Values estimated by a neural network (not calculations):

Li$_2$SnTe$_3$ (Cc) by ML-r2SCAN+rVV10 → G-modulus 9 GPa
KWS$_2$ (P6$_3$/mmc) by ML-r²SCAN → G-modulus 46 GPa
Tl3NpS3 (P21/m) by ML-r2SCAN+rVV10 → G-modulus 12 GPa
FeNiSn7Pt13 (P-3m1) by ML-r²SCAN → G-modulus 46 GPa